Estimates, from a fitted model

Columns: ML-estimated bandgap [eV]; ML-estimated high-frequency dielectric constant; ML-estimated T_m [K]
Mg0.3CsZn0.7As | 1.07 7.4 1172
K2PrB5Se2O14 | 4.84 2.83 1083
Rb0.46Cs0.54SnI3 (Pnma) | 1.59 5.5 652
Mn0.96O3Sn0.04Sr | 2.40 6.0 1851
MnCrP2O8 | 2.84 3.32 1443
Li0.12Na1.88Ba3P4O14 | 6.71 2.58 1399
Ca2SbN3 | 2.28 5.6 1574
CuIn0.7Ga0.3S2 | 1.68 6.8 1343
AlKS2 | 4.48 3.63 1266
PbKCO3F | 4.37 3.17 960
In4GeSe7 | 1.70 7.7 1094
monoclinic ClBrO2F6 (P2/c, #13) | 3.87 2.46 238
In2C3N6 | 3.45 3.82 970
LiTb0.9Yb0.1Te2 | 1.56 7.5 1539
hexagonal FeYTe3 (P63cm, #185) | 0.15 13.3 1282
Al0.84Ga0.16N | 5.43 4.28 2456
Al7.2In0.8SbAs7 | 1.86 8.7 1542
Nb2Mg2Y2As2O15 | 4.03 3.61 1607
HgHoRbSe3 | 2.38 5.9 1254
KSN0.75Br0.25O2 | 4.32 2.58 617
NdMnO5P | 4.79 3.33 1647
Zr0.25Hf0.75O2 | 5.29 4.53 2788
Zn0.91Be0.09Se | 2.85 6.0 1630
Nd0.75Pr0.25FeO3 | 2.03 5.4 1896